# Properties predicted by machine learning for known or invented materials (not simulated directly)

With ML-HSE06 hybrid DFT, we obtain for the (001) face of tetragonal Cd1 Ga2 N4 Si1 [I-42m, No. 121] (from the bulk band edges) an IP of 5.52 eV.

Calculations on Au(111) on a Ti-ended Ti2GaC(0001) substrate with ML-r2SCAN+rVV10 (remark: this method failed a lab check) yield a separation work of 4.33 J/m2.

With ML-r2SCAN with hybrid band edges, we obtain for TaS1.82N0.45 deposited on Si (remark: a learned potential made the glass; this method failed a lab check) a conduction band offset (barrier for electrons) of 0.68 eV.

With ML-r2SCAN+rVV10, we obtain for bilayer NbTe2Br2 (group 12) (remark: this method failed a lab check) a work of adhesion (Wad) of 0.239 J/m2.

With ML-r2SCAN meta-GGA, we obtain for monoclinic S4 Sr1 W1 [P2/c, No. 13] an effective mass (holes) of 1.16 mₑ.

Calculations on amorphous Fe52Ni14B27Al7 with ML-r2SCAN meta-GGA (remark: a learned potential made the glass; the modulus is about 15% above a fully relaxed glass's) yield an elastic modulus of 180 GPa.

Calculations on bilayer Bi2Te2Se with ML-r2SCAN+rVV10 (remark: this method failed a lab check) yield a work of adhesion (Wad) of 0.294 J/m2.

With ML-HSE06 hybrid DFT, we obtain for cubic Na1 O6 Si1 Sr1 Ta1 [F-43m, No. 216] an estimated energy gap of 4.95 eV.